{"compound": "CoCuNiBi2O6", "space_group": "C2, No. 5", "method": "ML-DFT (r2SCAN)", "electron effective mass m_e* along the c direction [m_0]": 0.90}
{"compound": "BaMn2ZnF8", "space_group": "P-1, No. 2", "method": "ML-r²SCAN+U", "electron effective mass m_e* along the c direction [m_0]": 0.55}
{"compound": "CsHgCl3", "space_group": "P32, No. 145", "method": "ML-r²SCAN+rVV10", "electron effective mass m_e* along the c direction [m_0]": 0.41}
{"compound": "SOF2", "space_group": "P21/c, No. 14", "method": "ML-r²SCAN+rVV10", "electron effective mass m_e* along the c direction [m_0]": 3.6}
{"compound": "Ag2Ca(CO3)2", "space_group": "R-3, No. 148", "method": "ML-DFT (r2SCAN)", "electron effective mass m_e* along the c direction [m_0]": 0.91}
{"compound": "CaTl2GaO6", "space_group": "P-1, No. 2", "method": "ML-DFT (r2SCAN)", "electron effective mass m_e* along the c direction [m_0]": 0.63}
{"compound": "KCdCl2F", "space_group": "P4/mmm", "method": "ML-r²SCAN+rVV10", "electron effective mass m_e* along the c direction [m_0]": 0.41}
{"compound": "RbSc(TeO3)2", "space_group": "Pnma, No. 62", "method": "ML-DFT (r2SCAN)", "electron effective mass m_e* along the c direction [m_0]": 3.1}
{"compound": "BaTmCo4O7", "space_group": "P1, No. 1", "method": "ML-r²SCAN+U", "electron effective mass m_e* along the c direction [m_0]": 10.3}
{"compound": "FrRb2BS3", "space_group": "Pmmn, No. 59", "method": "ML-r²SCAN+rVV10", "electron effective mass m_e* along the c direction [m_0]": 1.70}
{"compound": "NaHgBr3", "space_group": "I41/a, No. 88", "method": "ML-r²SCAN+rVV10", "electron effective mass m_e* along the c direction [m_0]": 0.46}
{"compound": "Li14TiTeO12", "space_group": "P31m", "method": "ML-DFT (r2SCAN)", "electron effective mass m_e* along the c direction [m_0]": 1.83}
{"compound": "ordered Cs2K0.5Na0.5NbBr6", "space_group": "I212121, No. 24", "method": "ML-r²SCAN+U", "electron effective mass m_e* along the c direction [m_0]": 5.0}
{"compound": "RbSrYCl6", "space_group": "P312, No. 149", "method": "ML-r²SCAN+rVV10", "electron effective mass m_e* along the c direction [m_0]": 6.8}
{"compound": "Rb3B6H12S4Br", "space_group": "P63mc, No. 186", "method": "ML-DFT (r2SCAN)", "electron effective mass m_e* along the c direction [m_0]": 1.78}
{"compound": "C7H6S4", "space_group": "P21/c, No. 14", "method": "ML-r²SCAN+rVV10", "electron effective mass m_e* along the c direction [m_0]": 3.5}